Properties predicted by machine learning for real and hypothetical materials (not simulated directly):

Q: What does ML-r2SCAN give for P in Pt at 750 K?
A: The free energy of segregation to grain boundaries is -1.40 eV.

Q: What does ML-r2SCAN give for Rh-doped Cu at 500 K?
A: The free energy of segregation to grain boundaries is -0.13 eV.

Task: estimate the ML-r2SCAN result for Ga-doped Ag at 800 K.
Answer: free energy of segregation to grain boundaries -0.19 eV

Q: What does ML-r2SCAN give for La in hcp Co at 850 K?
A: The free energy of segregation to grain boundaries is -1.79 eV.

Q: What does ML-r2SCAN give for Se-doped Ti at 800 K?
A: The free energy of segregation to grain boundaries is -0.57 eV.

Q: What does ML-r2SCAN give for Y-doped Au at 800 K?
A: The free energy of segregation to grain boundaries is -0.39 eV.

Task: estimate the ML-r2SCAN result for Mg-doped Ta at 650 K.
Answer: free energy of segregation to grain boundaries -0.64 eV

Q: What does ML-r2SCAN give for V-doped Pd at 800 K?
A: The free energy of segregation to grain boundaries is -0.07 eV.

Task: estimate the ML-r2SCAN result for Ga-doped Cu at 800 K.
Answer: free energy of segregation to grain boundaries -0.22 eV

Task: estimate the ML-r2SCAN result for Mg in Pt at 450 K.
Answer: free energy of segregation to grain boundaries 0.00 eV

Q: What does ML-r2SCAN give for V-doped Ti at 700 K?
A: The free energy of segregation to grain boundaries is -0.24 eV.

Task: estimate the ML-r2SCAN result for Si dissolved in Co (hcp) at 750 K.
Answer: free energy of segregation to grain boundaries -0.25 eV

Q: What does ML-r2SCAN give for Sn in Ti at 550 K?
A: The free energy of segregation to grain boundaries is -0.23 eV.

Q: What does ML-r2SCAN give for Tl-doped Ag at 800 K?
A: The free energy of segregation to grain boundaries is -0.23 eV.

Q: What does ML-r2SCAN give for N in Pt at 700 K?
A: The free energy of segregation to grain boundaries is -0.35 eV.